Surrogate-model predictions for known or invented materials (not first-principles results):

With ML-rev-vdW-DF2, we obtain for orthorhombic BaHgSe<sub>2</sub> (#29) a predicted band gap of 1.19 eV.
Calculations on Hf<sub>27.2</sub>Ti<sub>5</sub>Al<sub>1.3</sub>O<sub>66.4</sub> glass with ML-r2SCAN+rVV10 (remark: a learned potential made the glass) yield a density of 8.56 g/cc.
With an ML model of a dielectric-dependent hybrid + spin-orbit coupling, we obtain for the Ba<sub>0.5</sub>Ca<sub>0.5</sub>Hf<sub>0.25</sub>Sn<sub>0.75</sub>O<sub>3</sub>–BaTiO<sub>3</sub> heterointerface, coherently strained to (001)-oriented SrTiO<sub>3</sub> (remark: this method failed a lab check) an E<sub>c</sub>(second layer) - E<sub>c</sub>(first layer) of -1.24 eV.
Calculations on interstitial Zn in ZnS (Fm-3m) with ML-r2SCAN with HSE06 band edges (remark: further charges may be stable) yield a (+1/0) CTL above the VBM of 1.43 eV.